Estimated by a model fitted to DFT

{"formula": "monoclinic HfO2", "case": "(Y_Hf + N_i) complex", "xc": "estimated DFT-HSE06", "remark": "shallow levels aren't counted", "trap level E_t − E_v (+1/+2) [eV]": 1.24}
{"formula": "theta-Al2O3", "sg": "C2/m", "case": "Sb on Al's site next to interstitial Na", "xc": "ML-estimated DFT-HSE06", "remark": "shallow levels aren't counted", "trap level E_t − E_v (+1/+3) [eV]": 3.15}